Machine-learning estimates (not first-principles results).

With ML-r²SCANh, we obtain for MgTiO2F2 (space group Pc, monoclinic) an electronic contribution to the dielectric constant of 3.49.
Calculations on silver aluminum chloride (Ag2AlCl6) (space group C2/c, monoclinic) with ML-r²SCAN+rVV10 yield a bulk modulus of 18.7 GPa.
With ML-HSE, we obtain for Ac3Ag3Bi4 (space group Fm-3m) a predicted electronic band gap of 0.41 eV.
With ML-r²SCAN+rVV10, we obtain for lanthanum neodymium nitride (La2NdN2) (space group P-3m1, trigonal) (remark: 4f levels left out) a predicted electronic band gap of 0.00 eV.
Calculations on Ba0.5Sr0.5ZrO3/BaSn0.25Ti0.75O3 on Ba0.5Pb0.5Sn0.5Ti0.5O3(001) with an ML model of a dielectric-dependent hybrid + SOC (remark: this method failed a lab check) yield a conduction band offset (BaSn0.25Ti0.75O3 relative to Ba0.5Sr0.5ZrO3) of -1.62 eV.
With ML-r²SCAN+U+rVV10, we obtain for FrUCr3I15 (space group R-3c) an E_form of -0.77 eV/atom.
With ML-GGA-PBEsol, we obtain for the (100) surface of SiRhIn2 (space group Fm-3m) an electron work function of 4.24 eV.
Calculations on the (0 1 0) surface plane of strontium gold scandium telluride (SrAuScTe3) (space group P21/m, monoclinic) with ML-r²SCAN+rVV10 yield a surface formation energy of 0.60 J m-2.
Calculations on SnSb2Te4 (space group R-3m, rhombohedral) with ML-HSE06 + SOC yield a mh of 0.120 m_e.
Calculations on cesium potassium lead oxide (CsKPbO3) (space group Cmcm, orthorhombic) with ML-r²SCAN (remark: without LO-TO splitting) yield a highest optical phonon frequency at Γ of 584 1/cm.
With ML-r²SCAN+U and HSE06, we obtain for nickel iron fluoride (NiFe2F6) (space group P42/mnm, tetragonal) a static dielectric constant of 6.00.
With ML-r²SCAN+rVV10 with HSE06 band edges, we obtain for a film of Sc2S3 (001) (Fddd) on ZnS (110) (F-43m) a valence band offset (Sc2S3 relative to ZnS) of 0.20 eV.
Calculations on Bi0.53Te0.34B0.13O1.67 glass with ML-r²SCAN with HSE06's shift (remark: a learned potential made the glass; this method failed a lab check) yield a predicted Tauc-plot optical bandgap of 3.54 eV.
With ML-r²SCAN, we obtain for Ba2TiGeS5 (space group P1, triclinic) a predicted electronic band gap of 0.81 eV.
Calculations on the interface between TiOs and Si (001) with ML-r²SCAN yield an interfacial energy σ of 1.21 J m-2.
Calculations on UGe10O2N2H10Cl4 (space group P-1, triclinic) with ML-r²SCAN+rVV10 yield an effective mass of electrons of 6.7 m_e.
With ML-r²SCAN+rVV10, we obtain for Se0.45As0.3Ge0.13S0.12 glass (remark: a learned potential made the glass) an E of 15.8 GPa.
With ML-r²SCAN+rVV10, we obtain for Cr0.47B0.35N0.18 glass (2.727 g/cc) (remark: a learned potential made the glass) an E of 332 GPa.
With ML-r²SCAN+rVV10, we obtain for BL Bi2Te3 (SG #2) (remark: this method failed a lab check) a work of separation W_sep of 0.301 J m-2.
Calculations on Ta in dilute solid solution in fcc Rh with ML-r²SCAN yield an impurity solution energy relative to its pure element of -2.29 eV.
With ML-RPBE, we obtain for the (103) surface of SrRh2Bi2 (space group I4/mmm) an adsorption energy of atomic oxygen at the GGA-RPBE level of 0.36 eV.
With ML-r²SCAN+rVV10, we obtain for the ThH2-type Pt2Si (101)–Sc (0001) interface (remark: this method failed a lab check) a W_sep of 4.06 J m-2.
With ML-r²SCAN, we obtain for La3Rh4Ga2 (space group C2/m) a bulk modulus of 96 GPa.
With ML-r²SCAN, we obtain for Na2ZrTeO6 (space group R3, rhombohedral) an effective mass of electrons of 0.70 m_e.